According to ML-DFT (r2SCAN), CuRh$_{2}$O$_{4}$ (Fd$\bar{3}$m) has an e⁻ polaron binding energy of 22 meV.
At the ML-r2SCAN+rVV10 and r2SCAN level, Ba2TiSiP4 (Fddd) shows an e⁻ polaron binding energy of 29 meV.